Estimated by a model fitted to DFT

crystal  theory  remark  work of separation W_sep [J/m²]
F-43m TmNiSb(110) on Fm-3m SrS(100)  ML-predicted r2SCAN+rVV10  -  0.87
TaB₂(101̄1) (P6/mmm)/MnIr(112) (P4/mmm)  ML-predicted r2SCAN+rVV10  -  3.65
SrMg(100) (Pm3̄m)/WN(101̄0) (P6̄m2)  ML-predicted r2SCAN+rVV10  -  2.18
Pm-3m NbRh3(110) on Pa-3 RuTe2(110)  ML-predicted r2SCAN+rVV10  this method failed a lab check: work of separation  3.2